# Neural-network predictions for real and hypothetical materials (not first-principles results)

| formula | space group | theory | Pugh's ductility index (B/G) |
|---|---|---|---|
| Rh3Sn6Ni2Ta6Sc | P6/mmm, No. 191 | ML-DFT (r2SCAN) | 2.09 |
| Mg-Cu-Ag-In compound Mg4CuAg2In | R-3m, No. 166 | ML-DFT (r2SCAN) | 2.59 |
| Mg5OAg4 | P4/mmm, No. 123 | ML-DFT (r2SCAN) | 2.29 |
| palladium selenide Pd2Se3 | R-3m, No. 166 | ML-DFT (r2SCAN) | 2.26 |